* CaAg2(CO3)2 in C2/c, monoclinic: ML-r2SCAN (remark: without LO-TO splitting) top zone-centre optical mode 1468 cm⁻¹